| crystal | symmetry | system | method | remark | result |
|---|---|---|---|---|---|
| monoclinic AgBiSeS (10-1) surface | Pm | - | ML-r2SCAN | - | ionization potential 5.0 eV |
| As–Te–Se–S glass (45 at.% As, 28 at.% Te, 15 at.% Se and 12 at.% S) | - | - | ML-r2SCAN+rVV10 | a learned potential made the glass | density 4.7 g/cm³ |
| β-Al0.25In0.25Ga1.5O3/β-In0.25Ga1.75O3 on β-Al1.25In0.25Ga0.5O3(010) | - | - | an ML model of a dielectric-dependent hybrid with spin–orbit coupling | this method failed a lab check | hole barrier from the first layer into the second 0.0 eV |
| I-42d CuBSe2(101) on Fd-3m Si(100) | - | - | ML-r2SCAN+rVV10 | this method failed a lab check | work of separation 1.5 J/m² |
| largely disordered SrAg on a-Al2O3 | - | - | ML-r2SCAN | a learned potential made the glass; this method failed a lab check | effective work function 3.2 eV |
| Pmc2_1 RhAlN2(010) [wurtzite (10-10)] covered by P4/nmm SrHBr(001) | - | - | ML-r2SCAN+rVV10 with HSE06 band edges | - | valence offset (film less substrate) -1.8 eV |
| Zr3PtN | Imma | (001) surface | ML-r2SCAN | - | surface energy 2.1 J/m² |
| TeSiLaOx glass (Te:Si:La = 45:36:19) | - | - | ML-r2SCAN+rVV10 | a learned potential made the glass | density 4.7 g/cm³ |